Surrogate-model predictions

With ML-r²SCAN+rVV10, we obtain for TaB2(10-11) (P6/mmm) on a Bi2Te2Se(0001) (R-3m) substrate (remark: this method failed a lab check: work of separation) a work of separation per unit area of 0.6 J m-2.